NiHg₂S₂O (#29), europium-for-mercury substitution / ML-r²SCAN with HSE06 band edges (remark: further charges may be stable) / (+/0) donor level above the valence band 0.82 eV